Estimates, from a fitted model

Each compound, then its ML-estimated band gap [electron volts]
Ba0.96Sr0.04HgGeSe4: 2.45
CsCeSeS: 2.43
Ba2LaTaO6 (C2/m): 4.49
KTiAs0.8P0.2O5: 3.24
RbSiBiSe4: 1.58
Cs0.08Li2.92Fe2As3O12: 2.35
Gd1.9Tb0.1O3: 5.40
MnMg2H8Rh: 2.29
S2P2O9: 6.02
Sr0.96Ca0.04CoGe2O6: 3.13
KGaHgS3: 2.76
RbLuS1.5Se0.5: 3.64
MoSe1.3S0.7: 1.67
Ge0.09Pb0.95Se0.91S0.05: 0.28
Rb2SiTe3: 1.79
RbYCdS3: 3.24
KCeTe2: 2.02
Sr2CdSe3: 2.58
Ge0.1Te0.2Pb0.8Se0.9: 0.46
Ce(GaS2)3: 2.27
AgAsO2F2 (#29): 3.44
Na0.97K0.03InSn3Se8: 1.58
Al2Li2Bi2S3Cl8: 2.58
NbS2AgO9: 2.94
CrVS3.92Mo0.08: 0.65
InP0.3Sb0.7: 0.29
Mn0.5Co0.5O: 3.00
BaHf2P2O10 (#14): 6.16
K2BaSiSe5: 2.78
CuBiO0.1S0.9Cl2: 1.28
Na3Sm3Ag2S7: 2.32
LaOBr0.84F0.16: 5.42